Estimates for ideal, clean interfaces

Formula	Functional	Remark	Interfacial work of separation [J/m^2]
film of CuAu-type NbIr(100) on cubic perovskite KTaO₃(110)	ML-predicted r2SCAN+rVV10	this method failed a lab check: work of separation	2.48
film of trigonal Ag₂F(10-10) on hexagonal BaAg₅(10-10)	ML-predicted r2SCAN+rVV10	-	2.41
film of tetragonal Sn(100) on orthorhombic SrHfO₃(001)	ML-predicted r2SCAN+rVV10	this method failed a lab check: work of separation	0.82
film of tetragonal CuAlS₂(101) on C-type Lu₂Si₂O₇(010)	ML-predicted r2SCAN+rVV10	-	0.96
film of hexagonal Hf₅Al₃N(0001) on rhombohedral TlBiS₂(0001)	ML-predicted r2SCAN+rVV10	this method failed a lab check: work of separation	1.97
PbO(001) (litharge structure)–TiN(001) interface	ML-predicted r2SCAN+rVV10	this method failed a lab check: a work of adhesion's change between two substrates	0.53
film of cubic Li₂S(111) on cubic RuGe(100)	ML-predicted r2SCAN+rVV10	-	0.99
film of anti-ThCr2Si2-type Gd₂BiO₂(101) on hexagonal MoP(10-11)	ML-predicted r2SCAN+rVV10	-	1.89